CoRh2Pt6 (C2/m), Rh and Pt on each other's sites, charge: 0
functional: ML-r2SCAN
energy cost of swapping two nearby atoms: -0.02 eV

ZrSnS₃ (zirconium tin sulfide) (Pnma), Sn–Zr antisite pair, charge: 0
functional: ML-r²SCAN+rVV10
energy cost of swapping two nearby atoms: 2.10 eV

Zn₂GeSiP₄ (I-4), Ge–Si antisite pair, charge: 0
functional: ML-r2SCAN
energy cost of swapping two nearby atoms: 0.04 eV

Sn₄Ir₃ intermetallic (R-3m), Ir–Sn antisite pair, charge: 0
functional: ML-r²SCAN+rVV10
energy cost of swapping two nearby atoms: 2.63 eV

MgTaNbAu intermetallic (Cmm2), Nb–Ta antisite pair, charge: 0
functional: ML-r2SCAN
energy cost of swapping two nearby atoms: -0.13 eV

Sr₃MoO₆ (strontium molybdenum oxide) (R-3), Sr–Mo antisite pair, charge: 0
functional: ML-r2SCAN
energy cost of swapping two nearby atoms: 4.22 eV

Ti5Si3 (P63/mcm), Si and Ti on each other's sites, charge: 0
functional: ML-r2SCAN
energy cost of swapping two nearby atoms: 4.32 eV

Ca₅VP₄ (calcium vanadium phosphide) (R-3m), P–V antisite pair, charge: 0
functional: ML-r2SCAN
energy cost of swapping two nearby atoms: 3.37 eV

Ag₂Ta₂(P₂O₇)₃ (P6₃/m), Ta–Ag antisite pair, charge: 0
functional: ML-r2SCAN
energy cost of swapping two nearby atoms: 4.68 eV

CoPd intermetallic (Pmma), Co–Pd antisite pair, charge: 0
functional: ML-r2SCAN
energy cost of swapping two nearby atoms: 0.21 eV

Ca₁₃Mn₁₄ intermetallic (C2/m), Mn–Ca antisite pair, charge: 0
functional: ML-r2SCAN
energy cost of swapping two nearby atoms: 1.33 eV

NbV₂Ga₂ intermetallic (C2/m), Ga–Nb antisite pair, charge: 0
functional: ML-r2SCAN
energy cost of swapping two nearby atoms: 1.29 eV

ordered Mg₀.₄Hg₀.₆S (I-4m2), Hg–Mg antisite pair, charge: 0
functional: ML-r²SCAN+rVV10
energy cost of swapping two nearby atoms: -0.09 eV

Ba₂Ta₂O₇ (barium tantalum oxide) (Cmcm), Ba–Ta antisite pair, charge: 0
functional: ML-r2SCAN
energy cost of swapping two nearby atoms: 5.03 eV

Sr₂LaCr₂SbPb₂O₁₄ (P1), La–Sb antisite pair, charge: 0
functional: ML-r²SCAN+U
energy cost of swapping two nearby atoms: 2.18 eV

Li₃TaAl₃Cr₂C₃ (Immm), Ta–C antisite pair, charge: 0
functional: ML-r2SCAN
energy cost of swapping two nearby atoms: 4.42 eV

Mg₂MnCo intermetallic (C2), Co–Mg antisite pair, charge: 0
functional: ML-r2SCAN
energy cost of swapping two nearby atoms: 0.92 eV

Ag₂AlSnS₄ (silver aluminum tin sulfide) (I-4), Al–S antisite pair, charge: 0
functional: ML-r2SCAN
energy cost of swapping two nearby atoms: 4.16 eV

CaMg5As4 (P-3m1), Mg and As on each other's sites, charge: 0
functional: ML-r2SCAN
energy cost of swapping two nearby atoms: 4.32 eV

Ca₂Si₃PbO₁₀ (P2₁), Ca–Si antisite pair, charge: 0
functional: ML-r2SCAN
energy cost of swapping two nearby atoms: 4.03 eV

TlSn₂Br₅ (thallium tin bromide) (I4/mcm), Tl–Sn antisite pair, charge: 0
functional: ML-r²SCAN+rVV10
energy cost of swapping two nearby atoms: 0.21 eV

ThAlGe (thorium aluminum germanide) (Cmcm), Th–Ge antisite pair, charge: 0
functional: ML-r2SCAN
energy cost of swapping two nearby atoms: 3.57 eV

Ag₂HgGeS₄ (I-42m), Ag–Hg antisite pair, charge: 0
functional: ML-r²SCAN+rVV10
energy cost of swapping two nearby atoms: 0.17 eV

KTi₂SbO₆ (Pmm2), K–Ti antisite pair, charge: 0
functional: ML-r2SCAN
energy cost of swapping two nearby atoms: 3.11 eV